ML-r2SCAN meta-GGA predicts that Cs2MoO4 (space group C2/m) has a heat of formation of -2.28 eV per atom.
ML-r2SCAN meta-GGA predicts that SrAl3Fe3Cu24Ag3 (space group P21/m) has a heat of formation of -0.01 eV per atom.
ML-r2SCAN meta-GGA predicts that LiTaB3 (space group R-3m) has a heat of formation of -0.55 eV per atom.
ML-r2SCAN meta-GGA predicts that Ag3InGeO5 (space group P-1) has a heat of formation of -1.06 eV per atom.